{"formula": "In₀.₁₂₅Al₀.₃₁₂₅Ga₀.₅₆₂₅As/Si₁₋ₓGeₓ (x = 0.125) heterostructure, (001) orientation, at the in-plane lattice constant of GaAs", "xc": "ML-HSE06 + spin-orbit coupling", "remark": "this method failed a lab check", "electron barrier from the first layer into the second [eV]": -0.67}
{"formula": "SnPd₄Mg₂Ca", "sg": "R3̄m", "xc": "ML-r²SCAN", "estimated band gap [eV]": 0.00}
{"formula": "orthorhombic SnTe(100) with a hexagonal CdSe(101̄0) overlayer", "xc": "ML-r²SCAN+rVV10 with HSE06 band edges", "valence offset (film less substrate) [eV]": -1.21}
{"formula": "carobbiite (KF)", "case": "(100)-oriented surface", "xc": "ML-r²SCAN+rVV10", "surface energy [J/m2]": 0.33}
{"formula": "single-layer PtTe₂/HfN(100)", "xc": "ML-r²SCAN+rVV10", "unrelaxed work of separation [J/m²]": 1.59}
{"formula": "WCoMg₂O₆", "sg": "R3", "xc": "ML-r²SCAN+U", "remark": "without LO-TO splitting", "highest zone-center phonon [cm-1]": 819}
{"formula": "H6C8N3", "sg": "P21/c", "xc": "ML-r²SCAN", "electronic permittivity by r2SCAN": 3.02}
{"formula": "Mg₂HgSbTe₄(001) slab", "sg": "P4̄m2", "xc": "an ML model of the study of adsorption in HSE06 (starting from r²SCAN+rVV10's structures)", "adsorption energy of S by HSE06 [eV]": 0.55}
{"formula": "CaCu3O4", "sg": "P4/mmm", "xc": "ML-HSE06", "electronic permittivity": 5.05}
{"formula": "MgZnS2", "sg": "P-4m2", "case": "Al on Zn's site", "xc": "ML-r²SCAN with HSE06 band edges", "remark": "further charges may be stable", "transition level above valence band (+1/0) [eV]": 3.75}
{"formula": "Zr₀.₈₁Ni₀.₀₂Si₀.₀₇P₀.₁ metallic glass", "xc": "ML-r²SCAN", "remark": "a learned potential made the glass", "formation energy [eV/atom]": -0.39}
{"formula": "Ce₂Cs₂S₅(111) slab", "sg": "Cmce", "xc": "ML-r²SCAN+rVV10", "surface energy [J/m2]": 0.47}
{"formula": "RbAu(SO4)2", "sg": "C2/m", "xc": "ML-r²SCAN", "bulk modulus [GPa]": 23.1}
{"formula": "ordered Hg₀.₅Mg₀.₅S", "sg": "Pmn2₁", "case": "substitutional La on the Hg site", "xc": "ML-r²SCAN+rVV10 with HSE06 band edges", "remark": "further charges may be stable", "transition level above valence band (+1/0) [eV]": 1.94}
{"formula": "Os₆Be₂₆Pa₃Er₂(101̄) slab", "sg": "P2₁/m", "xc": "ML-r²SCAN", "work function [eV]": 3.71}
{"formula": "NpMnBa₂S₆", "sg": "C2/m", "case": "Ba antisite on the Np site", "xc": "ML-HSE06", "remark": "further charges may be stable", "transition level above valence band (+1/0) [eV]": 0.30}
{"formula": "amorphous SiO₂/HfO₂ with a mixed-oxide dipole layer (50% Al, 50% B)", "xc": "ML-r²SCAN", "remark": "a learned potential made the glass; this method failed a lab check; the HfO2 is largely crystalline", "threshold shift [V]": 0.027}
{"formula": "La(111) on top of MoC(101̄1)", "xc": "ML-r²SCAN+rVV10", "remark": "this method failed a lab check", "work of separation [J/m²]": 3.04}
{"formula": "Li2SrGeF6", "sg": "R3", "xc": "ML-r²SCAN+U", "hole mass [m_e]": 5.8}
{"formula": "Ca5Ge3", "sg": "I4/mcm", "case": "(110) surface", "xc": "ML-r²SCAN", "surface energy [J/m2]": 0.84}
{"formula": "Ga₈In", "sg": "I4/mmm", "xc": "ML-r²SCAN", "estimated band gap [eV]": 0.00}
{"formula": "MgS/AlₓGa₁₋ₓP (x = 0.1875) heterostructure, (110) orientation, at the in-plane lattice constant of GaAs", "xc": "ML-HSE06 + spin-orbit coupling", "remark": "this method failed a lab check", "hole barrier from the first layer into the second [eV]": -2.18}
{"formula": "Ga₇Ag₈SbO₁₆(011̄) slab", "sg": "P1", "case": "from the bulk band edges", "xc": "ML-HSE06", "ionization potential [eV]": 6.33}
{"formula": "amorphous N75Si25", "xc": "ML-r²SCAN", "remark": "a learned potential made the glass; the modulus is about 15% above a fully relaxed glass's", "Young's modulus [GPa]": 101}
{"formula": "ThAgKS₃(010) slab", "sg": "Cmcm", "case": "from the bulk band edges", "xc": "ML-r²SCAN", "ionization potential [eV]": 3.75}
{"formula": "Co₁₁InPd₆(100) slab", "sg": "Cm", "xc": "ML-RPBE", "adsorption energy of CO by RPBE [eV]": -1.06}
{"formula": "Al₁₂RhOs₁₁", "sg": "P4/mmm", "xc": "ML-r²SCAN, quasi-harmonic to first order", "mean linear thermal expansion at 300 K by r2SCAN [10⁻⁶/K]": 6.8}
{"formula": "Pt3Zn on AlP(001)", "xc": "ML-r²SCAN", "interface energy [J/m²]": -0.12}
{"formula": "single-layer α-In₂Se₃ (tetrahedral In down)/TaSe₂", "xc": "ML-r²SCAN+rVV10", "unrelaxed work of separation [J/m²]": 0.24}
{"formula": "Ta₂Ti₄Al₃AsO₂₀", "sg": "Cm", "xc": "ML-r²SCAN", "formation energy [eV/atom]": -2.99}
{"formula": "amorphous zirconium hafnium barium oxynitride (Hf/(Zr+Hf+Ba) = 0.38, Ba/(Zr+Hf+Ba) = 0.08, N/(N+O) = 0.38)", "xc": "ML-r²SCAN with HSE06's shift", "remark": "a learned potential made the glass; this method failed a lab check", "estimated Tauc gap [eV]": 3.29}
{"formula": "CuGe₃Te₄(201) slab", "sg": "Cmmm", "xc": "ML-r²SCAN+rVV10", "surface energy [J/m2]": 0.37}